Machine-learning estimates, not calculations

compound	method	remark	result
Nb(111) deposited on BaCu₂Se₂(001)	estimated r²SCAN+rVV10	this method failed a lab check: work of separation	separation work 3.27 J m-2
Pb(100) deposited on triclinic HfZrO₄(101) [baddeleyite (-101)]	estimated r²SCAN+rVV10	this method failed a lab check: work of separation	separation work 0.6 J m-2
BaF₂(110) deposited on HfSiO₄(100)	estimated r²SCAN+rVV10	-	separation work 1.1 J m-2
MnTe(101̄0) deposited on Pb₃O₄(110)	estimated r²SCAN+rVV10	-	separation work 0.35 J m-2
ZrGe₂(021) deposited on BaF₂(111)	estimated r²SCAN+rVV10	this method failed a lab check: work of separation	separation work 0.46 J m-2
Pt(111) in contact with Zr-ended orthorhombic perovskite-type SrZrO₃(010)	estimated r²SCAN+rVV10	this method failed a lab check: a work of adhesion's change between two substrates	ideal work of separation (W_sep) 1.47 J m-2
P-3m1 PtSe2(0001) on R-3c AlF3(0001)	estimated r²SCAN+rVV10	this method failed a lab check: work of separation	separation work 0.17 J m-2
P4/nmm TmOI(001) on Cmc21 Sr2Nb2O7(010)	estimated r²SCAN+rVV10	-	separation work 0.3 J m-2
Sb₂Te₂Se(0001) deposited on TaVO₅(101)	estimated r²SCAN+rVV10	-	separation work 0.22 J m-2
ErAs(100) deposited on Ba₂PCl(101̄4)	estimated r²SCAN+rVV10	this method failed a lab check: work of separation	separation work 0.73 J m-2
Sn(100) in contact with anti-CdI2-type Nb₂C(0001)	estimated r²SCAN+rVV10	this method has passed no lab check, and failed one on pairs that react	ideal work of separation (W_sep) 3.26 J m-2
PrPt₂(100) deposited on WSi₂(110)	estimated r²SCAN+rVV10	-	separation work 3.39 J m-2
Cu₂ZnGeSe₄(001) deposited on SrSnO₃(001)	estimated r²SCAN+rVV10	-	separation work 0.79 J m-2
TiRe(100) deposited on CaAg(010)	estimated r²SCAN+rVV10	-	separation work 2.74 J m-2
NbSi₂(0001) deposited on Ta₂N(101̄0)	estimated r²SCAN+rVV10	-	separation work 3.97 J m-2
Pnma BaCO3(001) on P-3m1 MgCl2(0001)	estimated r²SCAN+rVV10	-	separation work 0.23 J m-2